Approximate values: calculated results with some random noise added.

Using approximate DFT-r2SCAN, we find that the E(d = 4.52 Å) − E(nearest pair) for q = -4 (lowest found) for a Mg–C defect pair (MgZr–CO) in monoclinic O2Zr (P21/c) is -0.8 eV.
Our approximate DFT-r2SCAN estimate of the E(d = 4.01 Å) − E(nearest pair) for q = +1 (lowest found) for As on Ge's site next to C on Ge's site in diamond-cubic Ge (Fd-3m) is -0.25 eV.
The E(d = 4.6 Å) − E(nearest pair) for q = +1 (lowest found) obtained with approximate DFT-r2SCAN for a P–C defect pair (PGe–CSi) in zinc-blende GeSi (an ordered alloy) (remark: C_Si–P_Ge(+1) can rearrange into a lower defect) is about -0.27 eV.
We consider C on O's site next to Ti on Hf's site in monoclinic HfO2 (P21/c), for which the approximate DFT-r2SCAN E(d = 4.92 Å) − E(nearest pair) for q = -2 (lowest found) is about 0.66 eV.
The approximate DFT-r2SCAN data give the E(d = 3.38 Å) − E(nearest pair) for q = -1 (lowest found) for a Ti–C defect pair (TiSi–CN) in β-N4Si3 as -0.15 eV.
The short answer is that the approximate DFT-r2SCAN E(d = 4.75 Å) − E(nearest pair) for q = 0 (lowest found) for an Y–F defect pair (YZr–FO) in HfO4Zr (Pc, an ordered alloy) is 0.47 eV.
If you need the E(d = 4.71 Å) − E(nearest pair) for q = +2 (lowest found) for a F–F defect pair (FO–FO) in cassiterite (O2Sn), approximate DFT-r2SCAN gives -0.12 eV.
Result for a vacancy–Al defect pair (VO–AlHf) in monoclinic HfO2 (P21/c), approximate DFT-r2SCAN level, E(d = 4.28 Å) − E(nearest pair) for q = +1 (lowest found): about 0.61 eV.
In the approximate DFT-r2SCAN description of a Si–C defect pair (SiGe–CGe) in diamond-cubic Ge (Fd-3m), the E(d = 4.71 Å) − E(nearest pair) for q = 0 (lowest found) is about 0.2 eV.
